Surrogate-model predictions for possibly hypothetical materials:

Q: What does ML-r2SCAN+U give for MnInSbO₆ (P4₂nm, no. 102)?
A: The specific heat at constant volume at 298 K is 0.42 J g⁻¹ K⁻¹.

Q: What does ML-r²SCAN give for In₄C (Pm3̄m, no. 221)?
A: The specific heat at constant volume at 298 K is 0.24 J g⁻¹ K⁻¹.

Task: estimate the ML-r2SCAN+U result for AgMn7O12 (Im-3).
Answer: specific heat at constant volume at 298 K 0.57 J g⁻¹ K⁻¹

Q: What does ML-r²SCAN give for AgZnMn₄Se₈ (F4̄3m, no. 216)?
A: The specific heat at constant volume at 298 K is 0.33 J g⁻¹ K⁻¹.

Task: estimate the ML-r²SCAN result for Ti₃Ni₇P₄ (C2/m, no. 12).
Answer: specific heat at constant volume at 298 K 0.45 J g⁻¹ K⁻¹

Task: estimate the ML-r²SCAN result for YFe₁₉Si₁₄ (P1, no. 1).
Answer: specific heat at constant volume at 298 K 0.48 J g⁻¹ K⁻¹

Task: estimate the ML-r2SCAN+U+rVV10 result for CsTiI₃ (C2/m, no. 12).
Answer: specific heat at constant volume at 298 K 0.22 J g⁻¹ K⁻¹

Task: estimate the ML-r²SCAN result for AuEuPS₄ (I4₁/acd, no. 142).
Answer: specific heat at constant volume at 298 K 0.30 J g⁻¹ K⁻¹

Q: What does ML-r2SCAN+rVV10 give for Sc₈PSe₃S₃ (R3̄m, no. 166)?
A: The specific heat at constant volume at 298 K is 0.47 J g⁻¹ K⁻¹.

Q: What does ML-r2SCAN+rVV10 give for Na₂LaAlI₂Br₆ (Pnna, no. 52)?
A: The specific heat at constant volume at 298 K is 0.30 J g⁻¹ K⁻¹.

Task: estimate the ML-r²SCAN result for NbV₇ (P2₁/c, no. 14).
Answer: specific heat at constant volume at 298 K 0.41 J g⁻¹ K⁻¹

Task: estimate the ML-r2SCAN+rVV10 result for Y₃BeBS₇ (P6₃, no. 173).
Answer: specific heat at constant volume at 298 K 0.50 J g⁻¹ K⁻¹